Estimated by a model fitted to DFT

* Si2N2O (space group Cmc21), vacancy of O next to interstitial H: estimated HSE06 complex binding energy for v(O)× + Hᵢ× -> (v(O)–Hᵢ)× (isolated defects minus complex) 1.76 eV
* elemental silicon-I, pair made of H in an interstitial position and Co in an interstitial position (Hᵢ–Coᵢ): surrogate HSE06 complex binding energy for p-type limit, E_F = E_v (isolated defects minus complex) -0.2 eV
* 4H-SiC (space group P63mc), Pd on C's site next to interstitial Fe: surrogate HSE06 (remark: shallow levels aren't counted) trap level E_t − E_v (+/0) 1.41 eV
* monoclinic hafnium(IV) oxide (space group P2₁/c), pair made of interstitial O and Mo replacing Hf (Oᵢ–Mo(Hf)): estimated HSE06 complex binding energy for Mo(Hf)•• + Oᵢ• -> (Mo(Hf)–Oᵢ)••• (isolated defects minus complex) -0.74 eV
* monoclinic zirconium(IV) oxide (space group P2₁/c), pair made of Co in an interstitial position and C replacing O (Coᵢ–C(O)): ML-predicted HSE06 complex binding energy for C(O)′′ + Coᵢ• -> (C(O)–Coᵢ)′ (isolated defects minus complex) 1.29 eV
* zinc-blende ZnTe, Si hopping between interstitial positions, charge state +1: ML-predicted r2SCAN migration barrier 0.72 eV
* alpha-quartz SiO2 (space group P3221), Sc on Si's site next to interstitial K: surrogate HSE06 complex binding energy for neutral defects (isolated defects minus complex) 7.42 eV
* beta-gallium sesquioxide (space group C2/m), pair made of W replacing Ga and Al replacing Ga (WGa–AlGa): ML-predicted HSE06 (remark: shallow levels aren't counted) trap level E_t − E_v (+/0) 3.54 eV
* zinc-blende InP (space group F-43m), Cd on In's site next to Ga on P's site: ML-estimated HSE06 complex binding energy for Cd(In)′ + Ga(P)•• -> (Cd(In)–Ga(P))• (isolated defects minus complex) 1.16 eV
* wurtzite aluminium nitride (space group P6₃mc), pair made of Sn replacing Al and Na replacing Al (SnAl–NaAl): ML-estimated HSE06 complex binding energy for neutral defects (isolated defects minus complex) 4.23 eV
* hexagonal gallium mononitride, pair made of Y replacing Ga and Be replacing Ga (YGa–BeGa): ML-predicted HSE06 complex binding energy for neutral defects (isolated defects minus complex) 0.36 eV
* zinc-blende aluminium arsenide (space group F4̄3m), pair made of H in an interstitial position and Sn replacing Al (Hᵢ–Sn(Al)): estimated HSE06 complex binding energy for neutral defects (isolated defects minus complex) 2.28 eV